Predictions of a model fitted to DFT for materials that may not exist (not calculations).

ML-r²SCAN gives Rb3Cu3P2 (R-3m) an E_ZPE of 26 meV/atom. ML-r2SCAN+rVV10 predicts that NaBeSb (P4/nmm) has an E_ZPE of 39 meV/atom.